Estimated by a model fitted to DFT

surrogate HSE06 predicts that a complex of Lu occupying one Hf site and a single Sr atom replacing Zr at nearest-neighbour separation in Hf0.5Zr0.5O2 in hafnia's polar orthorhombic form, with Hf and Zr in alternate (001) planes has an energy gain upon Lu_Hf(0) + Sr_Zr(+2) → Lu_Hf–Sr_Zr(+2) of 0.35 eV.
ML-estimated HSE06 predicts that a complex of a Mo_B substitution and a N atom occupying a B site in h-BN (space group P63/mmc) has a pair binding energy for a Fermi level at the valence band's top of -1.3 eV.
ML-HSE06 predicts that interstitial chromium beside the hafnium vacancy in polar orthorhombic HfO2 has a complex binding energy with E_F at mid-gap of 4.08 eV.
surrogate HSE06 gives a nearest-neighbor pair of a fluorine atom at an interstitial site and yttrium at a germanium site in α-quartz GeO2 (space group P3121) a binding energy with the Fermi level at the conduction band's bottom of 0.11 eV.
estimated HSE06 predicts that the As_N-Sr_Ga pair in wurtzite GaN has a defect-pair binding energy for As_N(0) + Sr_Ga(-1) → As_N–Sr_Ga(-1) of -0.35 eV.
ML-estimated HSE06 gives beryllium replacing a gallium atom paired with molybdenum at a gallium site in beta-Ga2O3 (space group C2/m) a neutral-state association energy of 2.5 eV.
ML-HSE06 gives one La atom in place of a host Zr atom in the first coordination shell of substitutional Sb on the Zr site in monoclinic ZrO2 a binding energy (positive if they attract) (Fermi level at the host's own trapped hole's level) of 0.12 eV.
ML-HSE06 predicts that C on O's site next to interstitial Cr in α-quartz SiO2 has a binding energy of the 0 complex of 3.69 eV.